Calculated results with some random noise added

approximate HSE06 run on monoclinic HfO2, F substituting for O paired with an O vacancy finished: E(0/-1) − E_VBM = 4.84 eV
approximate HSE06 run on β-Ga2O3, C at a site normally held by O and Fe occupying one Ga site on neighbouring sites finished: transition level for +1/0 relative to the VBM = 2.64 eV
approximate HSE06 run on 4H-SiC, vacancy of Si next to interstitial F (remark: v_Si–F_i(+1) can rearrange into a lower defect; v_Si–F_i can rearrange into a lower defect) finished: thermodynamic charge transition level (+1/0) from the valence band = 0.31 eV